Values estimated by a neural network for materials that may not exist (not calculations)

Q: What does ML-r²SCAN give for the (112) YIn2Sn2 surface (I4/mmm)?
A: The work function φ is 4.0 eV.

Q: What does ML-HSE06 give for amorphous In16.6Si13.7Ti5.8O63.9 (remark: a learned potential made the glass)?
A: The estimated bandgap energy with band tails included is 4.4 eV.